Output of a DFT surrogate for materials that may not exist:

Ga2O3 in R-3c, rhombohedral, Au at an interstitial site by ML-r2SCAN with HSE06 band edges (remark: further charges may be stable) → transition level above valence band (+1/0) 4.0 eV
VCa3N3 in Cmcm, orthorhombic, substitutional Si impurity at the N site by ML-DFT-HSE06 (remark: further charges may be stable) → transition level above valence band (+1/0) 0.3 eV
ordered Mg0.125Cd0.875S in F-43m, cubic, S self-interstitial by ML-DFT-HSE06 (remark: further charges may be stable) → transition level above valence band (+1/0) 0.6 eV
InAsSe3 in C2/m, monoclinic, As self-interstitial by ML-r2SCAN+rVV10 with HSE06 band edges (remark: further charges may be stable) → transition level above valence band (+1/0) 0.8 eV